Estimates, from a fitted model

ML-estimated Debye temperature [K]:
Cs4ZrSe4 is 117
Ba8Eu(BrN2)6 is 198
SiPH12C3 is 262
HfIrSn is 247
hexagonal Dy3Ru2.8Mn1.2Rh12 (P6_3/mmc) is 323
C2RuCe is 372
NH4Zn2EuO3Br2 is 255
ScZnNi2 is 360